Surrogate-model predictions

| Formula | Symmetry | Case | Theory | Remark | Result |
|---|---|---|---|---|---|
| 2H-MoS₂ | P6₃/mmc, hexagonal | Nb atom occupying a Mo lattice site adjacent to a Sn atom occupying a Mo lattice site | estimated HSE06 | shallow levels aren't counted | transition level above valence band (-2/-3) 1.11 eV |
| monoclinic Ga₂O₃ | - | Cu interstitial adjacent to a Li interstitial | ML-HSE06 | - | binding energy (positive if they attract) (between neutral defects) 0.93 eV |
| wurtzite GaN | P63mc | interstitial F next to interstitial N | surrogate HSE06 | - | binding energy (positive if they attract) (F_i(0) + N_i(+1) → F_i–N_i(+1)) 1.53 eV |
| CoSi2 | Fm-3m | H migration by the vacancy mechanism, fluorite-type, on Co's site, paired with a vacancy of Co | ML-r2SCAN | - | migration barrier 2.48 eV |
| cubic ZnSe | F4̄3m, cubic | Mo–vacancy pair moving on the Zn sublattice, zinc-blende, 1- charge state | ML-predicted HSE06 | - | migration barrier 1.75 eV |
| o-HfO₂ | Pca2₁, orthorhombic | Mg atom occupying a Hf lattice site adjacent to a W atom occupying a Hf lattice site | estimated HSE06 | - | binding energy (positive if they attract) (Mg_Hf(-2) + W_Hf(-6) → Mg_Hf–W_Hf(-8)) -1.34 eV |
| cubic C | Fd3̄m, cubic | interstitial S diffusion, diamond-cubic, 2+ charge state | ML-r2SCAN | - | migration barrier 2.27 eV |
| rhombohedral perovskite LaAlO₃ | - | Ga atom occupying an Al lattice site adjacent to the O vacancy | ML-estimated HSE06 | - | binding energy (positive if they attract) (Ga_Al(0) + v_O(0) → Ga_Al–v_O(0)) 0.74 eV |
| zircon-type HfSiO₄ | - | Ga atom occupying an O lattice site adjacent to a Mo atom occupying a Si lattice site | ML-predicted HSE06 | - | binding energy (positive if they attract) (between neutral defects) 2.56 eV |
| diamond cubic Si | Fd3̄m, cubic | substitutional Ag adjacent to substitutional Sb | estimated HSE06 | - | binding energy (positive if they attract) (between neutral defects) 1.12 eV |
| beta-Si3N4 | P63/m | Al on Si's site next to Zn on Si's site | ML-HSE06 | - | binding energy (positive if they attract) (Al_Si(-1) + Zn_Si(-1) → Al_Si–Zn_Si(-2)) -0.32 eV |
| rutile TiO2 | P42/mnm | Ca on Ti's site next to interstitial Co | ML-predicted HSE06 | - | binding energy (positive if they attract) (Ca_Ti(-2) + Co_i(0) → Ca_Ti–Co_i(-2)) 0.28 eV |